Neural-network predictions for possibly hypothetical materials.

compound, space group, system, method, remark, result
Rh2GaSc8, C2/m, -, ML-r²SCAN, -, K0 81 GPa
As2Te3(201)/CuRhO2(10-14) heterojunction, -, -, ML-r2SCAN+rVV10 with HSE06 band edges, -, Ev(As2Te3) - Ev(CuRhO2) 0.51 eV
In0.5Al0.3125Ga0.1875P/AlAs0.5625Sb0.4375 on InAs(001), -, -, ML-HSE06 with spin–orbit coupling, this method failed a lab check, Ec(AlAs0.5625Sb0.4375) - Ec(In0.5Al0.3125Ga0.1875P) 0.27 eV
NaLiV4O11, P-1, -, ML-r²SCAN, without LO-TO splitting, highest Γ-point phonon frequency 1032 1/cm
CaZrTi2O7, C2, temperature: 300, ML-r2SCAN+rVV10, -, "isotopically pure average lattice thermal conductivity at room temperature (r2SCAN, BTE) 2.19 W m⁻¹ K⁻¹"
TiMgF6, Fm-3m, "(100) surface, from the bulk band edges", ML-r2SCAN+U, -, valence band maximum below the vacuum level 10.80 eV
Ba4(H2P2O7)2·H2O, C2/c, "H vacancy (VH), at the allowed chemical potentials that minimize its formation energy", ML-r2SCAN with HSE06 band edges, further charges may be stable, defect formation energy at mid-gap -0.33 eV
Ga36Ta13Se51 glass (at.%), -, -, ML-r2SCAN+D3, a learned potential made the glass, E_form -0.70 eV per atom
Mg3Ga6Ge3Pd6C4, Pbcm, -, ML-r²SCAN, -, ΔEf -0.29 eV per atom
Rh(111) on Y2SiO5(001), -, -, ML-r2SCAN+rVV10, this method failed a lab check, interface separation energy 1.18 J/m²
ZnHf2O5, Cc, "neutral O vacancy (VO), O-rich chemical potentials", ML-r2SCAN+U, -, E_f 5.59 eV
TcPtAu4 (10-13) surface, P6/mmm, -, ML-r²SCAN, -, work function 5.07 eV
Na4Cu2S3, I41/a, Mg-for-Cu substitution (MgCu), ML-HSE, further charges may be stable, charge-state transition level (1+/0) referenced to the VBM 2.25 eV
ZrTe3 in contact with 4H-SiC(000-1), -, -, ML-r2SCAN with HSE06 band edges, this method failed a lab check, φBn 1.76 eV
amorphous Fe89Si11 oxynitride with 48% N, -, -, ML-r²SCAN, a learned potential made the glass, static relative permittivity εr 16.1
TmNiAl4, Cmcm, -, ML-r²SCAN, -, K0 104 GPa
"β-Al0.25In0.5Ga1.25O3/β-AlxIn1−xGaO3 (x = 0.5) heterostructure, strained to β-Al0.25In0.25Ga1.5O3 (−201)", -, -, an ML model of a dielectric-dependent hybrid with spin–orbit coupling, this method failed a lab check, Ev(β-Al0.25In0.5Ga1.25O3) - Ev(β-Al0.5In0.5GaO3) -0.04 eV
TiCuSi (112) surface, Pnma, -, ML-r²SCAN, -, work function 4.52 eV
amorphous Y88W12 oxide, -, -, ML-r²SCAN, a learned potential made the glass, static relative permittivity εr 18.7
"Nb2O5–GeO2–TiO2 glass (30.7 mol% Nb2O5, 39.2 mol% GeO2, 30.1 mol% TiO2)", -, -, ML-r2SCAN with HSE06's shift, a learned potential made the glass; this method failed a lab check, estimated Tauc optical gap 4.32 eV
Ca3B2N4, Immm, "(100) surface, from the bulk band edges", ML-HSE, -, valence band maximum below the vacuum level 3.40 eV
Nb4P2MgCN (0001) surface, R3m, -, ML-RPBE, -, hydrogen adsorption energy calculated with the RPBE functional -0.46 eV
Hf2Pd in contact with 6H-SiC(0001), -, -, ML-r²SCAN, -, γ_int 1.21 J/m²
YZr5N4, C2/m, "Zr/Y site exchange, charge: 0", ML-r²SCAN, -, formation energy of a pair of neighbouring anti-site defects -0.07 eV
Ba(110) on Si-terminated La2SiO5(010), -, -, ML-r2SCAN+rVV10 with HSE06 band edges, -, φBn 0.98 eV
Ba3Zr5RuN10, P-1, -, ML-r²SCAN, -, modulus of elasticity in shear 71 GPa
ordered CdSe0.25S0.75, P-43m, "S vacancy diffusion, ion charge: -2, path: the easiest", ML-HSE06 on a learned potential's paths, -, diffusion barrier 1.22 eV
K4CdNi3F12, P3m1, -, ML-r2SCAN+U, -, estimated energy gap 4.69 eV
LiPd2Ga, P4/mmm, (100) surface, ML-RPBE, -, chlorine adsorption energy calculated with the RPBE functional -1.58 eV
V7BiP2, I4/mmm, -, ML-r²SCAN, -, ΔEf -0.42 eV per atom
Ca4MnNb3PdPt2, P-62m, "Pd/Nb site exchange, charge: 0", ML-r²SCAN, -, formation energy of a pair of neighbouring anti-site defects 0.95 eV
LaAgGa3, Pmma, -, ML-r²SCAN, -, K0 78 GPa